crystal, symmetry, system, method, remark, result
Cu₂GeTeS₂, "Imm2, No. 44", Zn_{Cu}, "an ML model of the study of a defect (r²SCAN, against HSE06's band edges)", further charges may be stable, mid-gap defect formation energy in the most favourable chemical-potential limit 0.62 eV
Ti₄W₃Sn₃Si₂ (titanium tungsten tin silicide), "P-6m2, No. 187", (0001) face, ML-DFT (r2SCAN), -, work function φ 4.92 eV
Co₂Sb₂O₇, "Fd-3m, No. 227", (110) face, ML-DFT (r2SCAN), -, IP 5.55 eV
Sm, P6/mmm, dilute W solute, ML-DFT (r2SCAN), -, ΔH_sol (elemental solute reference) 2.03 eV
Sc₅Ni₂Te (scandium nickel telluride), "I4/mcm, No. 140", -, ML-hybrid DFT (HSE06), -, estimated band gap 0.00 eV
In0.0625Al0.875Ga0.0625N/In0.125Al0.375Ga0.5N on AlN(0001), -, -, ML-HSE06 + SOC, this method failed a lab check, hole barrier from In₀.₀₆₂₅Al₀.₈₇₅Ga₀.₀₆₂₅N into In₀.₁₂₅Al₀.₃₇₅Ga₀.₅N -0.60 eV
Ni2(O3)(SO4), Pmn21, -, ML-r²SCAN+U, -, modulus of rigidity 46.3 GPa
Mg₃Mn₄N₄ (magnesium manganese nitride), "I-42m, No. 121", (213) face, ML-DFT (r2SCAN), -, specific surface energy 1.33 J/m²
Ba2Cu4SiRuO11, P21/c, -, ML-DFT (r2SCAN), -, ΔHf -1.72 eV per atom
Cs₂PbTe₂ (cesium lead telluride), "P2₁/c, No. 14", -, ML-r²SCAN+rVV10, -, direction-averaged coefficient of linear thermal expansion (CLTE) at 300 K 25.8 ppm/°C
"melt-quenched amorphous bismuth-antimony-selenium (24 at.% Bi, 14 at.% Sb and 62 at.% Se)", -, -, ML-r²SCAN with HSE06's shift, a learned potential made the glass; this method failed a lab check, estimated Tauc band gap 1.38 eV
K2Pd(OH)6, R-3, -, ML-DFT (r2SCAN), -, effective hole mass 6.3 m_e
Zr₃Zn₄Sn intermetallic, "Im-3m, No. 229", -, ML-r²SCAN+rVV10, -, estimated band gap 0.00 eV
melt-quenched amorphous Ge₂₀Ti₁₄.₅O₅₈.₃N₇.₂, -, -, ML-DFT (r2SCAN), a learned potential made the glass, energy of formation -2.26 eV per atom
As2H2C2SN2, P21/c, -, ML-r²SCAN+rVV10, -, effective hole mass 1.62 m_e
Cu₃Te₄ (copper telluride), "C2/m, No. 12", -, ML-r²SCAN+rVV10, -, modulus of rigidity 18.8 GPa